Surrogate-model predictions

Q: What does ML-predicted r2SCAN+rVV10 give for the D03 Fe₃Si(110)/orthorhombic La₂TiO₅(100) interface (remark: this method failed a lab check: work of separation)?
A: The work of separation is 1.86 J/m².

Q: What does ML-predicted r2SCAN+rVV10 give for the bcc Li(100)/cubic MgS(100) interface (remark: this method failed a lab check: work of separation)?
A: The work of separation is 0.58 J/m².

Task: estimate the ML-predicted r2SCAN+rVV10 result for the hexagonal Re(101̄1)/α2-Ti₃Al(0001) interface.
Answer: work of separation 5.76 J/m²

Q: What does ML-predicted r2SCAN+rVV10 give for the bcc Ta(110)/cubic Fe₄N(111) interface?
A: The work of separation is 4.82 J/m².

Task: estimate the ML-predicted r2SCAN+rVV10 result for Im-3m Fe(100) on Pm-3m LiTl(110).
Answer: work of separation 2.47 J/m²

Task: estimate the ML-predicted r2SCAN+rVV10 result for Fd-3m HfMo2(100) on I4/mmm TiAl3(101).
Answer: work of separation 4.18 J/m²

Q: What does ML-predicted r2SCAN+rVV10 give for Pnma Ir2Si(001) on I4/mmm Ba4Sb2O(101) (remark: this method failed a lab check: work of separation)?
A: The work of separation is 1.6 J/m².

Task: estimate the ML-predicted r2SCAN+rVV10 result for the tetragonal Sn(110)/hexagonal Cd(0001) interface.
Answer: work of separation 0.91 J/m²

Q: What does ML-predicted r2SCAN+rVV10 give for Pm-3m ScRh3(110) on F-43m CuBr(110) (remark: this method failed a lab check: work of separation)?
A: The work of separation is 1.82 J/m².

Q: What does ML-predicted r2SCAN+rVV10 give for Fm-3m Co(111) on Pm-3m KZnF3(100) (remark: this method failed a lab check: work of separation)?
A: The work of separation is 1 J/m².

Task: estimate the ML-predicted r2SCAN+rVV10 result for the hexagonal PtSb(101̄0)/cubic ScAs(100) interface.
Answer: work of separation 0.68 J/m²

Q: What does ML-predicted r2SCAN+rVV10 give for Cu(001) on Ca-ended CaTiO3(010) (orthorhombic perovskite structure) (remark: this method failed a lab check: a work of adhesion's change between two substrates)?
A: The work of separation is 0.95 J/m².

Q: What does ML-predicted r2SCAN+rVV10 give for the perovskite Ti₃AlC(111)/tetragonal WSi₂(101) interface?
A: The work of separation is 3.95 J/m².

Task: estimate the ML-predicted r2SCAN+rVV10 result for Fm-3m NbN(100) on Fm-3m GeTe(111) (remark: this method failed a lab check: work of separation).
Answer: work of separation 0.97 J/m²

Task: estimate the ML-predicted r2SCAN+rVV10 result for the 1T-PdTe₂(0001)/rock-salt ThP(100) interface.
Answer: work of separation 1.22 J/m²

Task: estimate the ML-predicted r2SCAN+rVV10 result for the orthorhombic Cu₃Sn(100)/cubic PbTe(111) interface (remark: this method failed a lab check: work of separation).
Answer: work of separation 0.65 J/m²

Task: estimate the ML-predicted r2SCAN+rVV10 result for a Ta(110) coating on Ti-terminated aluminium diboride-structured TiB₂(0001) (remark: this method has passed no lab check, and failed one on pairs that react).
Answer: work of separation 5.16 J/m²

Task: estimate the ML-predicted r2SCAN+rVV10 result for the orthorhombic CoGe₂(201)/cubic Si(110) interface (remark: this method failed a lab check: work of separation).
Answer: work of separation 2.23 J/m²

Task: estimate the ML-predicted r2SCAN+rVV10 result for the tetragonal FePt(100)/cubic ThN(100) interface.
Answer: work of separation 3.59 J/m²

Task: estimate the ML-predicted r2SCAN+rVV10 result for the tetragonal PtS(101)/trigonal GeO₂(011̄1) interface.
Answer: work of separation 1.17 J/m²

Q: What does ML-predicted r2SCAN+rVV10 give for Pm-3m LaZn(100) on P-1 CaGe2O5(100) (remark: this method failed a lab check: work of separation)?
A: The work of separation is 2.84 J/m².

Q: What does ML-predicted r2SCAN+rVV10 give for the δ-Ni₂Si(001)/orthorhombic NiGe(001) interface?
A: The work of separation is 3.3 J/m².

Task: estimate the ML-predicted r2SCAN+rVV10 result for the trigonal Ti₃O(0001)/monoclinic Pd₅B₂(201) interface.
Answer: work of separation 4.78 J/m²

Task: estimate the ML-predicted r2SCAN+rVV10 result for a Zn(0001) coating on bixbyite-structured Y₂O₃(110) (remark: this method failed a lab check: a work of adhesion's change between two substrates).
Answer: work of separation 1.12 J/m²

Q: What does ML-predicted r2SCAN+rVV10 give for the orthorhombic AuSn₄(010)/rhombohedral LiRhO₂(101̄4) interface (remark: this method failed a lab check: work of separation)?
A: The work of separation is 1.39 J/m².

Q: What does ML-predicted r2SCAN+rVV10 give for the rhombohedral BiAlO₃(112̄0)/tetragonal Ga₂AsP(112) [zincblende (110)] interface?
A: The work of separation is 1.51 J/m².

Q: What does ML-predicted r2SCAN+rVV10 give for I4/mcm CuAl2(211) on Pm-3m HfRu(110)?
A: The work of separation is 3.68 J/m².

Task: estimate the ML-predicted r2SCAN+rVV10 result for the orthorhombic FeAl₃Si₂(001)/tetragonal Cu₂HgSiTe₄(001) interface (remark: this method failed a lab check: work of separation).
Answer: work of separation 1.54 J/m²

Q: What does ML-predicted r2SCAN+rVV10 give for P4/mmm CuAu(101) on Pmn21 AgCu2PS4(010) (remark: this method failed a lab check: work of separation)?
A: The work of separation is 1.01 J/m².

Q: What does ML-predicted r2SCAN+rVV10 give for the L10 MnPt(110)/TiSi₂(001) (Fddd) interface?
A: The work of separation is 3.61 J/m².

Task: estimate the ML-predicted r2SCAN+rVV10 result for Pm-3m LaZn(100) on P63/mmc Dy(10-10).
Answer: work of separation 2.25 J/m²

Task: estimate the ML-predicted r2SCAN+rVV10 result for the rhombohedral RbTbS₂(101̄4)/β-BaCu₄S₃(011) interface.
Answer: work of separation 0.8 J/m²